* CaMoP$_{2}$O$_{9}$ [P$\bar{1}$]: ML-r2SCAN+U shear modulus 36.5 GPa
* Nb$_{3}$Al$_{7}$CoMo$_{2}$Au$_{2}$ [P1]: ML-DFT (r2SCAN) estimated band gap 0.00 eV
* melt-quenched amorphous SiO$_{2}$-SrO (molar ratio 92:8): ML-DFT (r2SCAN) (remark: a learned potential made the glass) estimated gap with tail states 4.56 eV
* YTm3O4 [Pm-3n], (110) surface: ML-DFT (r2SCAN) adsorption energy of H by r2SCAN -1.09 eV
* Mg$_{2}$AlCr$_{3}$S$_{8}$ [R$\bar{3}$m], 300 K: ML-DFT (r2SCAN) isotopically pure lattice thermal conductivity 17.4 W/(m K)
* SnP$_{2}$O$_{6}$ [Cc]: ML-DFT (r2SCAN) bulk modulus 28.3 GPa
* F-terminated diamond (001)/YIr interface: ML-r2SCAN with HSE06 band edges (remark: this method failed a lab check) electron barrier 0.48 eV
* I4$_{1}$/amd Sn (100)/F$\bar{4}$3m SiGe (110): ML-r2SCAN+rVV10 (remark: this method failed a lab check) work of separation 1.40 J/m²
* Ca$_{2}$FeTaO$_{6}$ [P2$_{1}$/m]: ML-r2SCAN+U and HSE06 electronic permittivity 4.60
* Zr$_{2}$Ta$_{2}$SiB$_{6}$ [P$\bar{6}$m2]: ML-DFT (r2SCAN) energy of formation -0.85 eV/atom
* Na$_{2}$LiCN$_{2}$ [P4/nmm], pair of Li_C and C_Li antisite defects, charge: 0: ML-DFT (r2SCAN) energy to exchange two nearby atoms 2.44 eV
* AgTa$_{7}$S$_{14}$ [P6$_{3}$/m]: ML-DFT (r2SCAN) bulk modulus 45.1 GPa